crystal; symmetry; theory; shear modulus μ [GPa]
Ca6Co3BO12; R-3; ML-r2SCAN+U; 71
LaPdAg; P-62m; ML-r²SCAN; 22.4